{"compound": "PtSn4 on Ge(001)", "method": "ML-r²SCAN with HSE06 band edges", "remark": "this method failed a lab check", "n-type SBH [eV]": 0.65}
{"compound": "K2NaSb", "space_group": "F-43m", "system": "at 300 K", "method": "ML-r2SCAN meta-GGA", "lattice thermal conductivity κl in the absence of isotopic disorder [W/(m·K)]": 0.97}
{"compound": "Ra2SiTe2S2", "space_group": "P-1, No. 2", "method": "ML-r²SCAN+rVV10", "estimated energy band gap [eV]": 2.14}
{"compound": "CaAs11Al", "space_group": "C2/m, No. 12", "method": "ML-r2SCAN meta-GGA", "plasma frequency [eV]": 1.65}